Machine-learning estimates, not calculations

Formula, Space group, Case, Method, Remark, Result
o-HfO₂, Pca2₁, complex formed by a Fe dopant on a Hf site and a Sc dopant on a Hf site (Fe_Hf–Sc_Hf), estimated hybrid DFT (HSE06), shallow levels aren't counted, (0/1−) level relative to the valence band maximum 1.11 eV
cubic Sc₂O₃, -, complex formed by a Nb dopant on a Sc site and a P dopant on an O site (Nb_Sc–P_O), ML-predicted hybrid DFT (HSE06), -, "binding energy ((Nb_Sc-P_O) (q = -1) formed from Nb_Sc (q = 0) + P_O (q = -1), isolated defects minus complex) 0.83 eV"
Si, -, "diffusion of Si-site Ru via Si vacancies, doubly positive", surrogate DFT (r2SCAN), -, migration barrier 1.9 eV
monoclinic ZrO2, P21/c, Sr on Zr's site next to interstitial C, estimated hybrid DFT (HSE06), -, "binding energy ((Sr_Zr-Cᵢ) (q = -2) formed from Sr_Zr (q = -2) + Cᵢ (q = 0), isolated defects minus complex) 0.53 eV"
4H-SiC, P63mc, F on C's site next to In on C's site, surrogate hybrid DFT (HSE06), shallow levels aren't counted, (3+/2+) level relative to the valence band maximum 0.23 eV
AlN, -, complex formed by an As dopant on a N site and a Ge dopant on an Al site (As_N–Ge_Al), estimated hybrid DFT (HSE06), -, "binding energy (EF at the CBM, isolated defects minus complex) 0.9 eV"
β-Ga₂O₃, -, "diffusion of O-site As via O vacancies, singly positive", estimated hybrid DFT (HSE06), -, migration barrier 2.64 eV
ordered Hf₀.₅Zr₀.₅O₂, Pc, "complex formed by a Hf-on-O antisite and a Hf-site vacancy (Hf_O–V_Hf), ordered alloy phase", ML-hybrid DFT (HSE06), shallow levels aren't counted, (4+/2+) level relative to the valence band maximum 2.23 eV
fluorite CeO₂, -, complex formed by interstitial Na and interstitial vanadium, ML-hybrid DFT (HSE06), -, "binding energy ((Naᵢ-vanadiumᵢ) (q = 0) formed from Naᵢ (q = +1) + vanadiumᵢ (q = -1), isolated defects minus complex) 0.47 eV"
BN, F-43m, In on B's site next to interstitial Cl, surrogate hybrid DFT (HSE06), -, "binding energy ((In_B-Clᵢ) (q = +1) formed from In_B (q = 0) + Clᵢ (q = +1), isolated defects minus complex) 0.38 eV"
θ-Al₂O₃, C2/m, complex formed by a Nb dopant on an Al site and interstitial Li (Nb_Al–Liᵢ), estimated hybrid DFT (HSE06), shallow levels aren't counted, (2+/1+) level relative to the valence band maximum 3.66 eV
α-quartz SiO2, P3221, vacancy of Si next to interstitial K, ML-predicted hybrid DFT (HSE06), -, "binding energy ((V_Si-Kᵢ) (q = -1) formed from V_Si (q = -2) + Kᵢ (q = +1), isolated defects minus complex) 4.57 eV"
GaN, -, complex formed by a Ta dopant on a Ga site and interstitial F (Ta_Ga–Fᵢ), ML-estimated hybrid DFT (HSE06), -, "binding energy ((Ta_Ga-Fᵢ) (q = 0) formed from Ta_Ga (q = +1) + Fᵢ (q = -1), isolated defects minus complex) 0.99 eV"
wurtzite BeO, -, "Inᵢ diffusion, triply positive", ML-predicted hybrid DFT (HSE06), -, migration barrier 1.71 eV
zircon (ZrSiO₄), -, complex formed by a Si-site vacancy and interstitial Li (V_Si–Liᵢ), ML-predicted hybrid DFT (HSE06), -, "binding energy ((V_Si-Liᵢ) (q = +1) formed from V_Si (q = 0) + Liᵢ (q = +1), isolated defects minus complex) 1.73 eV"
rhombohedral AlLaO₃, -, "Asᵢ diffusion, singly negative", surrogate DFT (r2SCAN), -, migration barrier 1.11 eV
2H-WSe₂, -, complex formed by a Ge dopant on a W site and a Si dopant on a W site (Ge_W–Si_W), estimated hybrid DFT (HSE06), -, "binding energy ((Ge_W-Si_W) (q = -1) formed from Ge_W (q = -1) + Si_W (q = 0), isolated defects minus complex) 0.18 eV"
GaAs, F-43m, "Ta migration by the vacancy mechanism, zinc-blende, on Ga's site, paired with a vacancy of Ga, charge -1", estimated hybrid DFT (HSE06), -, migration barrier 2.04 eV
GaP, F-43m, "As migration by the interstitial mechanism, zinc-blende, charge +1", ML-estimated DFT (r2SCAN), -, migration barrier 0.61 eV
garnet Al₅Y₃O₁₂, -, "diffusion of O-site Cl via O vacancies, singly positive", ML-predicted DFT (r2SCAN), -, migration barrier 3.53 eV
β-Si₃N₄, P6₃/m, complex formed by a Hf dopant on a Si site and interstitial Na (Hf_Si–Naᵢ), surrogate hybrid DFT (HSE06), shallow levels aren't counted, (0/1−) level relative to the valence band maximum 4.28 eV
bixbyite In2O3, Ia-3, S on O's site next to W on In's site, ML-hybrid DFT (HSE06), -, "binding energy ((S_O-W_In) (q = +7) formed from S_O (q = +4) + W_In (q = +3), isolated defects minus complex) -3.09 eV"